These calculated values have been blurred a little, so none is exact

corundum (aluminium oxide), C-Zr pair (C_Al–Zr_Al) | approximate HSE06 (remark: C_Al–Zr_Al(0) has rearranged away from the named sites) | complex binding energy for neutral defects (isolated defects minus complex): 2.8 eV
zinc-blende indium(III) phosphide in F4̄3m, No. 216, Mg-S pair (Mg_In–S_P) | approximate HSE06 | complex binding energy for neutral defects (isolated defects minus complex): 1.79 eV
m-hafnium dioxide, F-H pair (Fᵢ–Hᵢ) | approximate HSE06 (remark: F_i–H_i can rearrange into a lower defect; F_i can rearrange into a lower defect) | complex binding energy for n-type limit, EF = Ec (isolated defects minus complex): -0.1 eV
beta-Ga2O3 in C2/m, Zn on Ga's site next to a vacancy of Ga | approximate HSE06 (remark: Zn_Ga–v_Ga(-4) may not be converged; Zn_Ga–v_Ga can rearrange into a lower defect; v_Ga can rearrange into a lower defect) | complex binding energy for Zn_Ga⁻¹ + V_Ga⁻³ ⇌ (Zn_Ga–V_Ga)⁻⁴ (isolated defects minus complex): -0.86 eV
diamond cubic Si in Fd-3m, Au on Si's site next to interstitial Li | approximate HSE06 | complex binding energy for Au_Si⁻¹ + Liᵢ⁺¹ ⇌ (Au_Si–Liᵢ)⁰ (isolated defects minus complex): 0.6 eV
quartz (silicon dioxide) in P3₂21, No. 154, Hf-P pair (Hf_Si–P_Si) | approximate HSE06 | complex binding energy for Hf_Si⁰ + P_Si⁺¹ ⇌ (Hf_Si–P_Si)⁺¹ (isolated defects minus complex): 0.64 eV
wurtzite GaN in P63mc, B on Ga's site next to interstitial Ga | approximate HSE06 (remark: B_Ga–Ga_i(+3) has rearranged away from the named sites) | complex binding energy for B_Ga⁰ + Gaᵢ⁺³ ⇌ (B_Ga–Gaᵢ)⁺³ (isolated defects minus complex): 3.71 eV
3C-SiC in F-43m, B on C's site next to B on C's site | approximate HSE06 | complex binding energy for B_C⁻¹ + B_C⁰ ⇌ (B_C–B_C)⁻¹ (isolated defects minus complex): 0.58 eV
BN in F-43m, S on N's site next to a vacancy of B | approximate HSE06 | complex binding energy for S_N⁺¹ + V_B⁻² ⇌ (S_N–V_B)⁻¹ (isolated defects minus complex): 4.26 eV
hexagonal lanthanum(III) oxide, Al-Zr pair (Al_La–Zr_La) | approximate HSE06 | complex binding energy for Al_La⁰ + Zr_La⁻¹ ⇌ (Al_La–Zr_La)⁻¹ (isolated defects minus complex): 0.74 eV
diamond-cubic germanium, S-Si pair (S_Ge–Si_Ge) | approximate HSE06 | complex binding energy for S_Ge⁰ + Si_Ge⁰ ⇌ (S_Ge–Si_Ge)⁰ (isolated defects minus complex): 0.54 eV
wurtzite zinc(II) oxide in P6₃mc, No. 186, Ag-Li pair (Ag_Zn–Liᵢ) | approximate HSE06 | complex binding energy for neutral defects (isolated defects minus complex): 2.62 eV
wurtzite aluminium nitride in P6₃mc, No. 186, Zn-vacancy pair (Zn_Al–V_N) | approximate HSE06 | complex binding energy for Zn_Al⁻¹ + V_N⁺² ⇌ (Zn_Al–V_N)⁺¹ (isolated defects minus complex): 1.24 eV
zircon-type hafnium orthosilicate, Y-vacancy pair (Y_Hf–V_O) | approximate HSE06 | complex binding energy for Y_Hf⁻¹ + V_O⁺² ⇌ (Y_Hf–V_O)⁺¹ (isolated defects minus complex): 0.75 eV
hafnium zirconate in Pc, No. 7, La-Y pair (La_Hf–Y_Hf), long-range-ordered alloy | approximate HSE06 (remark: the host may rearrange around La_Hf–Y_Hf(+2); the host may rearrange around La_Hf(+1); the host may rearrange around Y_Hf(+1)) | complex binding energy for La_Hf⁺¹ + Y_Hf⁺¹ ⇌ (La_Hf–Y_Hf)⁺² (isolated defects minus complex): 0.95 eV
cubic yttrium(III) oxide, F-H pair (F_O–Hᵢ) | approximate HSE06 | complex binding energy for F_O⁺¹ + Hᵢ⁺¹ ⇌ (F_O–Hᵢ)⁺² (isolated defects minus complex): -0.12 eV
bixbyite In2O3 in Ia-3, N on O's site next to Zn on In's site | approximate HSE06 | complex binding energy for N_O⁺² + Zn_In⁻¹ ⇌ (N_O–Zn_In)⁺¹ (isolated defects minus complex): 1.6 eV
rock-salt magnesia, magnesium–oxygen divacancy (V_Mg–V_O) | approximate HSE06 | complex binding energy for V_Mg⁻¹ + V_O⁺² ⇌ (V_Mg–V_O)⁺¹ (isolated defects minus complex): 2.48 eV
fluorite calcium difluoride, F-H pair (Fᵢ–Hᵢ) | approximate HSE06 | complex binding energy for Fᵢ⁻¹ + Hᵢ⁺¹ ⇌ (Fᵢ–Hᵢ)⁰ (isolated defects minus complex): 1.69 eV
zinc telluride in F4̄3m, No. 216, tellurium divacancy (V_Te–V_Te) | approximate HSE06 (remark: v_Te–v_Te can rearrange into a lower defect; v_Te can rearrange into a lower defect) | complex binding energy for V_Te⁰ + V_Te⁺² ⇌ (V_Te–V_Te)⁺² (isolated defects minus complex): 0.4 eV
alpha-quartz GeO2 in P3121, Si on Ge's site next to a vacancy of O | approximate HSE06 | complex binding energy for neutral defects (isolated defects minus complex): -1.21 eV
monoclinic zirconium oxide, Cl-N pair (Cl_O–N_O) | approximate HSE06 | complex binding energy for Cl_O⁺¹ + N_O⁺² ⇌ (Cl_O–N_O)⁺³ (isolated defects minus complex): 0.19 eV
2H-MoS2 in P63/mmc, W on Mo's site next to a vacancy of Mo | approximate HSE06 | complex binding energy for W_Mo⁰ + V_Mo⁰ ⇌ (W_Mo–V_Mo)⁰ (isolated defects minus complex): -0.18 eV
wurtzite beryllia in P6₃mc, No. 186, B-H pair (B_Be–Hᵢ) | approximate HSE06 | complex binding energy for B_Be⁺¹ + Hᵢ⁻¹ ⇌ (B_Be–Hᵢ)⁰ (isolated defects minus complex): 1.26 eV